Rough figures, taken from calculations and perturbed at random

| crystal | symmetry | system | method | remark | result |
|---|---|---|---|---|---|
| rhombohedral perovskite AlLaO3 | - | defect pair of silicon replacing aluminum and a vacancy on the oxygen sublattice | approximate HSE06 | - | binding energy (positive if they attract) (Si_Al(+1) + v_O(0) → Si_Al–v_O(+1)) 0.15 eV |
| 4H-SiC | P63mc, hexagonal | defect pair of chlorine replacing carbon and phosphorus replacing carbon | approximate HSE06 | Cl_C–P_C(+4) may not be converged | binding energy (positive if they attract) (Cl_C(+3) + P_C(+1) → Cl_C–P_C(+4)) -1.38 eV |